Surrogate-model predictions

surrogate HSE06 run on gallium(III) nitride (GaN) (P63mc, hexagonal), interstitial iron diffusion, wurtzite, q = +3 finished: migration barrier = 1.59 eV
estimated HSE06 run on θ-aluminium oxide (C2/m, monoclinic), defect pair of a substitutional gallium impurity at the aluminum site and a substitutional zirconium impurity at the aluminum site finished: pairing energy (neutral pair from neutral constituents, positive = bound) = 0.06 eV
ML-estimated HSE06 run on ferroelectric orthorhombic hafnium dioxide, defect pair of a substitutional potassium impurity at the hafnium site and a substitutional silicon impurity at the hafnium site finished: pairing energy ((K_Hf-Si_Hf)[3-] from K_Hf[3-] + Si_Hf[0], positive = bound) = 1.24 eV
ML-predicted HSE06 run on ordered Hf0.5Zr0.5O2 (Pc, monoclinic), defect pair of a substitutional phosphorus impurity at the oxygen site and a cobalt interstitial defect, atomically ordered alloy finished: pairing energy ((P_O-Co_i)[3+] from P_O[+] + Co_i[2+], positive = bound) = 0.55 eV
ML-estimated HSE06 run on 4H-silicon carbide, defect pair of a substitutional aluminum impurity at the carbon site and a chromium interstitial defect (remark: shallow levels aren't counted) finished: ε(+/0) − Ev = 1.87 eV
ML-estimated HSE06 run on monoclinic zirconium oxide (P21/c, monoclinic), defect pair of a substitutional nitrogen impurity at the oxygen site and a substitutional silicon impurity at the oxygen site finished: pairing energy ((N_O-Si_O)[3+] from N_O[-] + Si_O[4+], positive = bound) = 2.61 eV
surrogate HSE06 run on alpha-quartz silicon dioxide (P3221, trigonal), defect pair of a substitutional beryllium impurity at the silicon site and a nitrogen interstitial defect (remark: shallow levels aren't counted) finished: ε(2-/3-) − Ev = 6.03 eV
ML-predicted HSE06 run on zinc-blende gallium(III) arsenide (F-43m, cubic), defect pair of a substitutional fluorine impurity at the arsenic site and a cobalt interstitial defect finished: pairing energy ((F_As-Co_i)[+] from F_As[0] + Co_i[+], positive = bound) = 0.68 eV